These calculated values have been blurred a little, so none is exact.

This section concerns N migration by the interstitial mechanism in Ga2O3 (C2/m, β-phase, charge +1, unpaired electrons: 2) (remark: If the spin changes on the way, to 0 unpaired electrons, the barrier in r2SCAN could be as low as 1.16 eV, or lower if opposite spins part; If the spin changes on the way, to 0 unpaired electrons, the barrier in HSE06 could be as low as 1.17 eV, or lower if opposite spins part; In r2SCAN, in the smaller cell, this record's own spin lies at only 1.11 eV at the highest saddle of the path with 0 unpaired electrons), whose upper limit on E_mig for (2 0 -1) in-plane diffusion in approximate r2SCAN is 2.91 eV.
Entry for He migration by the interstitial mechanism in GeO2 (P3121, α-quartz, charge 0): approximate r2SCAN upper bound on the 3D migration barrier = 1.01 eV.
Approximate r2SCAN | platinum hopping between interstitial positions in wurtzite AlN (#186, neutral) | upper bound on the 3D migration barrier | 2.3 eV
For a system consisting of the tin–vacancy pair moving on the hafnium sublattice in polar orthorhombic HfO2 (#29, -4 charge state) (remark: The r2SCAN search in the smaller supercell gave a path whose top lies 0.5 eV above this path's highest saddle in that same cell; The r2SCAN search in 96 sites also met a path whose top is at only about 2.2 eV), the approximate r2SCAN upper limit on E_mig for (0 1 0) in-plane diffusion is 2.8 eV.
Here the upper bound on the 3D migration barrier for the gallium–vacancy pair moving on the silicon sublattice in 4H-SiC (#186, -2 charge state, unpaired electrons: 3) (remark: The lowest form has the vacancy as far from the guest as the definition allows, so they may repel, and be kept together only by the definition; At the lowest form or the saddle a carrier is only weakly bound, and spreads over much of the supercell; If the spin changes on the way, to 1 unpaired electrons, the barrier in r2SCAN could be as low as 3.64 eV; If the spin changes on the way, to 1 unpaired electrons, the barrier in HSE06 could be as low as 3.52 eV) is given by approximate r2SCAN as about 4.3 eV.
Note on the germanium–vacancy pair moving on the gallium sublattice in wurtzite GaN (#186, -2 charge state): upper bound on the 3D migration barrier with approximate r2SCAN is about 3.37 eV.
